Output of a DFT surrogate for real and hypothetical materials (not calculations).

Task: estimate the ML-r2SCAN+rVV10 result for Sr$_{4}$La$_{2}$AlIn$_{2}$N$_{3}$ (Cmcm, no. 63).
Answer: plasma frequency 2.34 eV

Q: What does ML-HSE06 give for CeCl3F (Cm)?
A: The electronic contribution to the dielectric constant is 4.11.